Estimates for ideal, clean interfaces

Within ML-estimated r²SCAN+rVV10, a film of YPt2(111) on FePt(100) is found to have a work of separation W_sep of 3.63 J/m².

Within ML-estimated r²SCAN+rVV10, a film of Tb2O2Te(103) on InGaAs2(112) [zincblende (110)] is found to have a work of separation W_sep of 0.72 J/m².

P63/mmc Hf(10-10) on Pm-3m BaMoO3(100) was studied in ML-estimated r²SCAN+rVV10, where its work of separation W_sep equals 3.48 J/m².

Within ML-estimated r²SCAN+rVV10, a film of NbSi2(10-10) on LiTl(100) is found to have a work of separation W_sep of 1.93 J/m².